Estimates, from a fitted model

# ML-estimated c lattice parameter [Angstrom]; ML-estimated elastic modulus [GPa]
La1.92Tb0.08Si2O7 (space group P41, no. 76) is 8.76, 137
C1 La1 Pt2 (space group P6222, no. 180) is 7.52, 118
Ba7Zr3.5Ag0.5F2O15 (space group R-3m, no. 166) is 20.16, 112
calcium scandium tungsten oxide (Ca3Sc2WO9) (space group P-3m1, no. 164) is 8.43, 201
Cu1.975Pb3.146Pd1.625Si6.254 (space group P63/m) is 9.74, 87
ruthenium nitride (Ru3N5) (space group P63/mcm, no. 193) is 7.16, 356
K-Tl-Au compound K8Tl10Au (space group P4/nnc, no. 126) is 11.25, 19.1
yttrium nickel germanide (YNi2Ge2) (space group I4/mmm, no. 139) is 9.88, 133